Neural-network predictions for materials that may not exist (not calculations):

formula; symmetry; case; method; result
Fe2O3; P-43m; Fe vacancy (v_Fe) diffusion, ion charge: 3, path: the easiest; ML-HSE06 on a learned potential's paths; migration energy 1.17 eV
KTbSnS4; P21; -; ML-r²SCAN+rVV10; hole effective mass mh* 1.08 m₀
RbNa2AuO2; Pnnm; -; ML-HSE06 hybrid DFT; estimated E_gap 3.45 eV
YInS2; R-3m; -; ML-rev-vdW-DF2; estimated E_gap 1.00 eV